Surrogate-model predictions

HfO2 (Pca21), interstitial Fe beside the O vacancy
functional: ML-predicted HSE06
remark: shallow levels aren't counted
transition level above valence band (+1/0): 3.94 eV

monoclinic ZrO2, Ba_Zr-W_Zr complex
functional: ML-estimated HSE06
remark: shallow levels aren't counted
ε(0/-1) referenced to the valence band edge: 3.44 eV

zinc-blende SiGe, Ga on Si's site next to Pt on Ge's site, an ordered alloy
functional: surrogate HSE06
remark: shallow levels aren't counted
transition level above valence band (0/-1): 0.44 eV

zinc-blende GaAs, Ga on As's site next to Na on Ga's site
functional: surrogate HSE06
remark: shallow levels aren't counted
ε(-1/-2) referenced to the valence band edge: 0.82 eV

diamond cubic silicon (No. 227), vanadium in an interstitial position next to phosphorus on a lattice site
functional: estimated HSE06
remark: shallow levels aren't counted
transition level above valence band (+1/0): 0.82 eV

bixbyite In2O3 (Ia-3), C-on-In substitution in the first coordination shell of a single W atom replacing In
functional: estimated HSE06
remark: shallow levels aren't counted
transition level above valence band (+2/+1): 2.49 eV

α-BeO, nearest-neighbour pair of In on the Be sublattice and one Ge atom in place of a host Be atom
functional: ML-predicted HSE06
remark: shallow levels aren't counted
E(-1/-3) − E_VBM: 8.49 eV

zinc-blende InP, Ga_P-Ga_P pair
functional: ML-HSE06
remark: shallow levels aren't counted
ε(+2/0) − E_V: 0.62 eV

zinc-blende GaP, substitutional niobium on the gallium sublattice paired with sulfur in place of one phosphorus atom
functional: estimated HSE06
remark: shallow levels aren't counted
ε(+2/+1) − E_V: 0.47 eV

InGaZnO4 (P2/m), one Li atom in place of a host In atom and the K-on-Ga substitution on neighbouring sites, an ordered alloy
functional: estimated HSE06
remark: shallow levels aren't counted
+2/+1 charge-state transition energy above the VBM: 0.14 eV

corundum (Al2O3), nearest-neighbour configuration of Li at a site normally held by Al and the Ga-on-Al substitution
functional: ML-estimated HSE06
remark: shallow levels aren't counted
ε(-1/-2) referenced to the valence band edge: 1.5 eV

HfZrO4 (Pc), As on the Hf sublattice and substitutional Y on the Zr site side by side, an ordered alloy
functional: ML-HSE06
remark: shallow levels aren't counted
+1/0 charge-state transition energy above the VBM: 0.56 eV

tetragonal SrTiO3 (I4/mcm), C in place of one O atom paired with a vacancy on the O site
functional: ML-HSE06
remark: shallow levels aren't counted
(+8/+6) level measured from the valence band maximum: 1.74 eV

fluorite CaF2, extra Cr atom between lattice sites with a single Y atom replacing Ca as its nearest neighbour
functional: ML-predicted HSE06
remark: shallow levels aren't counted
transition level above valence band (0/-1): 9.15 eV

zinc-blende CdTe (F-43m), complex of Nb substituting for Cd and a single H interstitial at nearest-neighbour separation
functional: estimated HSE06
remark: shallow levels aren't counted
ε(+2/0) above the valence band maximum: 0.92 eV

rutile TiO2 (P42/mnm), As_O-Ni_i complex
functional: estimated HSE06
remark: shallow levels aren't counted
+3/+2 level relative to the VBM: 1.8 eV

α-quartz GeO2 (P3121), P on Ge's site next to Zn on Ge's site
functional: ML-estimated HSE06
remark: shallow levels aren't counted
thermodynamic +1/0 level above the valence band: 1.39 eV

cuprite (Cu2O), complex of Sn on the Cu sublattice and a single Nb atom replacing Cu at nearest-neighbour separation
functional: ML-HSE06
remark: shallow levels aren't counted
(+3/+2) level measured from the valence band maximum: 0.41 eV

β-Si3N4, P_Si-Na_i pair
functional: surrogate HSE06
remark: shallow levels aren't counted
thermodynamic charge transition level (-2/-4) from the valence band: 5.69 eV

bulk 2H-WS2, B_W-Cu_i pair
functional: ML-estimated HSE06
remark: shallow levels aren't counted
location of ε(-1/-2) above the valence band edge: 0.58 eV

2H-WSe2 (P63/mmc), 1NN complex of C on the Se sublattice with one Ti atom in place of a host W atom
functional: estimated HSE06
remark: shallow levels aren't counted
0/-1 level, VBM-referenced: 0.23 eV

wurtzite AlN (P63mc), one Li atom in place of a host Al atom paired with Mn occupying one Al site at nearest-neighbour distance
functional: ML-estimated HSE06
remark: shallow levels aren't counted
transition level above valence band (+1/0): 0.75 eV

alpha-quartz SiO2 (P3221), Li_Si-Mg_Si complex
functional: ML-estimated HSE06
remark: shallow levels aren't counted
+1/0 thermodynamic level (from VBM): 1.52 eV

bixbyite Sc2O3, La_Sc-Cl_i pair
functional: ML-estimated HSE06
remark: shallow levels aren't counted
ε(+1/0) − E_V: 2.94 eV

orthorhombic Si2N2O, C_Si-Ta_Si pair
functional: ML-HSE06
remark: shallow levels aren't counted
energy of the -2/-3 transition above the valence band top: 6.06 eV

4H-SiC, V_C defect and an extra F atom between lattice sites on neighbouring sites
functional: ML-predicted HSE06
remark: shallow levels aren't counted
E(+2/+1) − E_VBM: 0.5 eV

wurtzite GaN, substitutional C on the N site and the O interstitial side by side
functional: estimated HSE06
remark: shallow levels aren't counted
+1/0 level relative to the VBM: 1.05 eV

diamond, O on the C sublattice in the first coordination shell of a single C interstitial
functional: ML-HSE06
remark: shallow levels aren't counted
transition level above valence band (+1/0): 1.33 eV

hexagonal La2O3, Mg on the La sublattice directly beside C on the La sublattice
functional: ML-predicted HSE06
remark: shallow levels aren't counted
ε(-4/-6) referenced to the valence band edge: 4.51 eV

2H-MoS2, nearest-neighbor pair of an extra, interstitial nickel atom and an extra, interstitial hydrogen atom
functional: estimated HSE06
remark: shallow levels aren't counted
(0/-1) level measured from the valence band maximum: 1.23 eV

wurtzite ZnO (P63mc), Ag on Zn's site next to Te on O's site
functional: ML-estimated HSE06
remark: shallow levels aren't counted
transition level above valence band (+3/+1): 0.36 eV

cubic BN, pair made of a vanadium interstitial and N-site F
functional: estimated DFT-HSE06
remark: shallow levels aren't counted
E(1−/0) - E_VBM: 4.8 eV